Estimated by a model fitted to DFT

Task: estimate the ML-estimated HSE06 result for Lu on the Hf sublattice next to one Al atom in place of a host Hf atom in monoclinic HfO2.
Answer: binding energy of the complex formed via Al_Hf(-1) + Lu_Hf(-1) → Al_Hf–Lu_Hf(-2) -0.01 eV

Task: estimate the estimated HSE06 result for mobile interstitial Sr in charge state +2 in MoS2 in P63/mmc (bulk 2H).
Answer: energy barrier for diffusion (excluding formation) 1.4 eV

Q: What does estimated HSE06 give for an In_Si substitution paired with an extra, interstitial Be atom in silicon?
A: The binding energy with pair and constituents neutral is 1.08 eV.

Q: What does estimated HSE06 give for a P_Si substitution paired with a S atom occupying a C site in 3C-SiC in F-43m?
A: The binding energy (positive if they attract) (P_Si(+1) + S_C(+2) + 2 e⁻ → P_Si–S_C(+1)) is -0.18 eV.

Q: What does surrogate HSE06 give for As on Ga's site next to C on Ga's site in zinc-blende GaSb (remark: shallow levels aren't counted)?
A: The transition level for +2/+1 relative to the VBM is 0.13 eV.

Q: What does ML-estimated HSE06 give for a complex of a barium atom occupying a zirconium site and a C_O substitution in monoclinic ZrO2 in P21/c?
A: The binding energy associated with Ba_Zr(-2) + C_O(+4) → Ba_Zr–C_O(+2) is 3.06 eV.

Q: What does ML-HSE06 give for a copper atom occupying a zirconium site beside substitutional calcium on the hafnium sublattice in HfZrO4 in Pc (an ordered alloy)?
A: The complex binding energy with E_F at the host's own trapped hole's level is 0.92 eV.

Q: What does ML-predicted HSE06 give for a nearest-neighbor pair of a P atom occupying a N site and B at an Al site in wurtzite AlN (remark: shallow levels aren't counted)?
A: The ε(+2/+1) − E_V is 1.06 eV.

Task: estimate the ML-HSE06 result for a complex of a titanium atom occupying a hafnium site and an extra, interstitial sodium atom in HfSiO4 in I41/amd.
Answer: binding energy (attraction positive) for Ti_Hf(-2) + Na_i(-1) → Ti_Hf–Na_i(-3) 0.04 eV

Task: estimate the ML-HSE06 result for the O_Al-Y_Al complex in α-Al2O3 in R-3c (remark: shallow levels aren't counted).
Answer: -3/-4 ionization level above the VBM 6.83 eV

Task: estimate the ML-predicted HSE06 result for Y substituting for In paired with B on the In sublattice at nearest-neighbour distance in InGaZnO4 in P2/m (an ordered alloy).
Answer: energy gain upon B_In(+1) + Y_In(+1) → B_In–Y_In(+2) 0.39 eV

Task: estimate the estimated HSE06 result for Ni on Ga's site next to a vacancy of As in zinc-blende GaAs in F-43m.
Answer: binding energy associated with Ni_Ga(-1) + v_As(-1) → Ni_Ga–v_As(-2) 0.28 eV

Task: estimate the ML-HSE06 result for the Ga_C-O_C pair in C in Fd-3m.
Answer: E_B (neutral) 5.39 eV

Q: What does surrogate r2SCAN give for Al on N moving with a neighbouring V_N in TiN (rock-salt)?
A: The migration enthalpy is 3.92 eV.

Task: estimate the ML-estimated HSE06 result for As on N's site next to La on Ga's site in hexagonal GaN (remark: shallow levels aren't counted).
Answer: ε(+1/0) referenced to the valence band edge 0.77 eV

Task: estimate the ML-predicted HSE06 result for one W atom in place of a host Sr atom in the first coordination shell of a single O interstitial in tetragonal SrTiO3 (remark: shallow levels aren't counted).
Answer: ε(+3/+1) measured down from the conduction band edge 1.43 eV

Task: estimate the estimated HSE06 result for the B_Sc-H_i complex in cubic Sc2O3 in Ia-3.
Answer: pair binding energy at total charge +1 1.11 eV

Q: What does ML-HSE06 give for H in interstitial configuration in the -1 charge state in LaAlO3 in R-3c (rhombohedral)?
A: The rate-limiting migration barrier is 0.9 eV.

Q: What does ML-estimated HSE06 give for a nearest-neighbor pair of an extra, interstitial H atom and a Ti atom occupying a W site in bulk 2H-WSe2 (remark: shallow levels aren't counted)?
A: The 0/-1 level, VBM-referenced is 0.25 eV.

Q: What does estimated HSE06 give for the nearest-neighbour configuration of Ag at a site normally held by Ga and one Cu atom in an interstitial position in monoclinic Ga2O3 (remark: shallow levels aren't counted)?
A: The +1/0 ionization level above the VBM is 1.13 eV.

Task: estimate the estimated HSE06 result for C on the Te site paired with a Te vacancy in the +2 charge state in zinc-blende CdTe.
Answer: migration energy 1.53 eV

Q: What does ML-HSE06 give for the Fe_i-H_i complex in zinc-blende SiGe (an ordered alloy)?
A: The binding energy (Fermi level at mid-gap) is 0.91 eV.

Q: What does ML-estimated HSE06 give for the Cu interstitial adjacent to a single P atom replacing Zn in sphalerite ZnTe?
A: The energy gain upon P_Zn(-1) + Cu_i(+1) → P_Zn–Cu_i(0) is 0.91 eV.

Q: What does ML-HSE06 give for the first-neighbour pair formed by substitutional As on the O site and the Zn interstitial in wurtzite ZnO in P63mc (remark: shallow levels aren't counted)?
A: The +2/+1 thermodynamic level below the CBM is 2 eV.